Surrogate-model predictions

Within surrogate HSE06, the C_N-Ti_Si complex in Si2N2O in Cmc21 is found to have a binding energy, neutral complex from neutral partners of -0.26 eV. Within surrogate HSE06, Mn at a site normally held by Ga and I at a site normally held by As side by side in zinc-blende GaAs in F-43m is found to have a binding energy for E_F pinned at the valence band's top of 0.53 eV. Within ML-estimated HSE06, a complex of Cl on the O sublattice and one F atom in place of a host O atom at nearest-neighbour separation in alpha-SnO is found to have a binding energy at E_F = the conduction band's bottom of -0.12 eV. Within ML-estimated HSE06, a pair made of a vanadium dopant on a Ge site and a Pd dopant on a Ge site in zincblende Si0.5Ge0.5 in F-43m (long-range-ordered alloy) is found to have an Eb for Pd_Ge^1- + vanadium_Ge^1+ ⇌ (Pd_Ge–vanadium_Ge)^0 (positive = bound) of 0.45 eV. Within ML-HSE06, the K_Hf-Lu_Hf pair in HfO2 in Pca21 is found to have a pair binding energy for a Fermi level at the conduction band's bottom of -0.4 eV. Within ML-predicted HSE06, Se on O's site next to Ta on La's site in rhombohedral LaAlO3 is found to have a binding energy in the neutral charge state of 0.72 eV. Within estimated HSE06, a complex of Ti at a site normally held by B and Be at a site normally held by B at nearest-neighbour separation in zinc-blende BAs is found to have a pair binding energy at total charge -1 of 0.11 eV. Within ML-predicted r2SCAN, the Sb interstitial in charge state +3 in WS2 in P63/mmc (bulk 2H) is found to have an activation energy for migration of 1.54 eV. Within ML-predicted r2SCAN, S migration by the interstitial mechanism in Y3Al5O12 in Ia-3d (garnet, charge +2) is found to have a kinetic barrier to long-range diffusion of 1.46 eV. Within ML-estimated HSE06, interstitial Co next to interstitial vanadium (V, which isn't a vacancy) in diamond cubic Si in Fd-3m is found to have an E_bind (neutral defects, energy released on pairing) of 0.93 eV. Within estimated HSE06, a single Sc atom replacing Si as a nearest neighbour of a single La atom replacing Si in β-Si3N4 in P63/m (remark: shallow levels aren't counted) is found to have a ε(0/-1) referenced to the valence band edge of 1.05 eV. Within ML-predicted HSE06, Sc on Al's site next to Sn on Al's site in wurtzite AlN (remark: shallow levels aren't counted) is found to have an energy of the +1/-1 transition above the valence band top of 4.36 eV. A lithium atom at an interstitial site beside antimony at a germanium site in rutile GeO2 was studied in ML-predicted HSE06, where its binding energy (positive if they attract) (Fermi level at the conduction band's bottom) equals -0.19 eV. Within ML-predicted HSE06, the 1NN complex of Zn at a site normally held by Si with the Ag_Hf substitutional defect in hafnon (HfSiO4) (remark: shallow levels aren't counted) is found to have a transition level above valence band (0/-1) of 0.83 eV. Sn on the Al site beside Cl at an O site in sapphire (Al2O3) was studied in estimated HSE06 (remark: shallow levels aren't counted), where its ε(0/-2) measured down from the conduction band edge equals 0.36 eV. Within ML-predicted HSE06, the O monovacancy next to one Fe atom in place of a host Zr atom in m-ZrO2 is found to have a neutral-state association energy of 4.77 eV.